Estimates from a network trained on simulations for known or invented materials (not calculations).

When InCu2BTe4 (#82) is calculated with ML-HSE06 with spin-orbit coupling where it matters, averaged at 300 K, over all directions, the ⟨mh*⟩ (HSE06) is 0.4 m_0. We ran ML-r2SCAN+rVV10 on Ge5H7N3O4 (P-1) and found that its hole effective mass is 2.7 m_0. We ran ML-HSE06 with spin-orbit coupling where it matters, averaged at 300 K, over all directions on AlZnSbS (#160) and found that its ⟨mh*⟩ (HSE06) is 0.3 m_0. When C11H12F2 (#11) is calculated with ML-r2SCAN+rVV10, the hole effective mass is 7 m_0. We ran ML-r2SCAN on VNbY3N5O2 (#15) and found that its hole effective mass is 1.2 m_0. When AuSbCl6 (P-1) is calculated with ML-r2SCAN+rVV10, the hole effective mass is 3 m_0. We ran ML-r2SCAN on SrHf4Sb6O24 (#148) and found that its hole effective mass is 11 m_0. We ran ML-r2SCAN on the rubidium lead oxide RbPbO2 (#2) and found that its hole effective mass is 3 m_0. When Rh2K2GeO6 (#12) is calculated with ML-r2SCAN, the hole effective mass is 8 m_0. When GaAuSiF6 (#3) is calculated with ML-r2SCAN+U, the hole effective mass is 2.6 m_0. When the magnesium tin sulfide Mg4SnS6 (#9) is calculated with ML-r2SCAN+rVV10, the hole effective mass is 1.9 m_0. When C12Cl9Br2IN2Mg (P-1) is calculated with ML-r2SCAN+rVV10, the hole effective mass is 6 m_0. When the scandium tin oxide Sc4Sn3O12 (#1) is calculated with ML-r2SCAN, the hole effective mass is 7 m_0. We ran ML-r2SCAN+U on Ni4CrV3BaO16 (#2) and found that its hole effective mass is 8 m_0. When SrCoSe2O8 (#148) is calculated with ML-r2SCAN+U, the hole effective mass is 6 m_0. We ran ML-r2SCAN on SnRaGeO5 (#15) and found that its hole effective mass is 3.2 m_0. When Sr4Ca3MnO8 (R-3m) is calculated with ML-r2SCAN+U, the hole effective mass is 5 m_0. When InRa2SbO6 (#225) is calculated with ML-r2SCAN, the hole effective mass is 2.4 m_0. We ran ML-r2SCAN+rVV10 on LaSBr (P4/nmm) and found that its hole effective mass is 1.1 m_0. We ran ML-r2SCAN on the zinc rubidium iridium sulfide ZnRb2IrS4 (#121) and found that its hole effective mass is 2.6 m_0. When the radium strontium ruthenium oxide Ra3SrRuO6 (#167) is calculated with ML-r2SCAN, the hole effective mass is 5 m_0. We ran ML-r2SCAN+U on the magnesium manganese zinc oxide Mg4Mn9Zn2O24 (#15) and found that its hole effective mass is 9 m_0. We ran ML-r2SCAN on the strontium calcium tin oxide SrCaSn2O6 (#146) and found that its hole effective mass is 6 m_0. When the cadmium indium telluride Cd2In2Te5 (#5) is calculated with ML-r2SCAN+rVV10, the hole effective mass is 0.6 m_0.